Y<sub>6</sub>Ta<sub>2</sub>PdS<sub>6</sub> (space group Fm-3m, #225), interchange of one S atom and one Ta atom, charge: 0 by ML-r2SCAN meta-GGA → site-exchange energy for two neighboring atoms 4.06 eV
Li2CdPb (space group Fm-3m), Cd and Pb on each other's sites, charge: 0 by ML-r2SCAN meta-GGA → site-exchange energy for two neighboring atoms 0.14 eV
Be<sub>3</sub>BAs<sub>4</sub> (space group I-42m, #121), interchange of one B atom and one Be atom, charge: 0 by ML-r2SCAN meta-GGA → site-exchange energy for two neighboring atoms 0.33 eV
Y<sub>2</sub>Ni<sub>4</sub>Si<sub>5</sub> (space group Ibam, #72), interchange of one Ni atom and one Y atom, charge: 0 by ML-r2SCAN meta-GGA → site-exchange energy for two neighboring atoms 3.93 eV
Mg<sub>5</sub>Ga<sub>2</sub> (space group Ibam, #72), interchange of one Ga atom and one Mg atom, charge: 0 by ML-r2SCAN meta-GGA → site-exchange energy for two neighboring atoms 1.11 eV
Hf<sub>2</sub>Nb<sub>9</sub>Te<sub>2</sub>O<sub>6</sub> (space group P1, #1), interchange of one O atom and one Nb atom, charge: 0 by ML-r2SCAN+rVV10 → site-exchange energy for two neighboring atoms 4.56 eV
Rb<sub>2</sub>TiO<sub>3</sub> (space group Cmce, #64), interchange of one Rb atom and one Ti atom, charge: 0 by ML-r2SCAN meta-GGA → site-exchange energy for two neighboring atoms 3.79 eV
LiMnSe<sub>2</sub> (space group Pnnm, #58), interchange of one Mn atom and one Se atom, charge: 0 by ML-r2SCAN+rVV10 → site-exchange energy for two neighboring atoms 3.70 eV
TiNi<sub>7</sub> (space group P-6m2, #187), interchange of one Ni atom and one Ti atom, charge: 0 by ML-r2SCAN meta-GGA → site-exchange energy for two neighboring atoms 0.44 eV
YTi3Zn3Pt2 (space group P4/nmm), Y and Zn on each other's sites, charge: 0 by ML-r2SCAN meta-GGA → site-exchange energy for two neighboring atoms 2.00 eV
Ti3Se4 (space group R-3m), Ti and Se on each other's sites, charge: 0 by ML-r2SCAN+rVV10 → site-exchange energy for two neighboring atoms 6.58 eV
ZrCoSi (space group Pnma), Co and Si on each other's sites, charge: 0 by ML-r2SCAN meta-GGA → site-exchange energy for two neighboring atoms 2.49 eV
Sm2OS2 (space group P21/c), O and S on each other's sites, charge: 0 by ML-r2SCAN meta-GGA → site-exchange energy for two neighboring atoms 2.39 eV
YAgNi (space group Pnma, #62), interchange of one Ag atom and one Ni atom, charge: 0 by ML-r2SCAN meta-GGA → site-exchange energy for two neighboring atoms 0.26 eV
Na<sub>4</sub>Ac<sub>3</sub>PuS<sub>8</sub> (space group R-3m, #166), interchange of one Pu atom and one Ac atom, charge: 0 by ML-r2SCAN+rVV10 → site-exchange energy for two neighboring atoms 0.16 eV
K4NdDy3Te8 (space group R-3m), Dy and Nd on each other's sites, charge: 0 by ML-r2SCAN+rVV10 → site-exchange energy for two neighboring atoms -0.08 eV